These calculated values have been blurred a little, so none is exact.

For N on O's site next to a vacancy of O in hexagonal La2O3 (P-3m1) (remark: the host may rearrange around N_O–v_O(+8); N_O–v_O(+8) may not be converged; N_O–v_O(+7) has rearranged away from the named sites; N_O–v_O(+7) may not be converged; a level of N_O–v_O may be missing), approximate HSE06 gives the (8+/7+) CTL above the VBM as about 0.81 eV.
The predicted (-/2-) CTL above the VBM for the Li_Zn-Li_Zn complex in IGZO (P2/m, No. 10, atomically ordered alloy), using approximate PBE0, is 1.32 eV.
For Au on Si's site next to interstitial Cr in diamond cubic Si (Fd-3m), the approximate r²SCAN (+/0) CTL above the VBM is about -0.10 eV.
The (+/0) CTL above the VBM obtained with approximate HSE06 for Ba on Hf's site next to Zr on Hf's site in monoclinic HfO2 (P21/c) (remark: the host may rearrange around Ba_Hf–Zr_Hf(+1); a lower state of Ba_Hf–Zr_Hf(+1) may be missing; the host may rearrange around Ba_Hf–Zr_Hf(0)) is about 0.56 eV.
The approximate PBE0 number for the (0/2-) CTL above the VBM of the F_O-N_O complex in bixbyite yttrium(III) oxide is about 6.1 eV.
Within the approximate r²SCAN approximation, the (+/0) CTL above the VBM for the S_C-Ti_Si complex in 4H-silicon carbide takes the value about 2.12 eV.
Property: (2+/+) CTL above the VBM; system: the Ca_Al-Ti_Al complex in alpha-aluminium oxide (R-3c, No. 167); approximate HSE06 value: 0.42 eV.
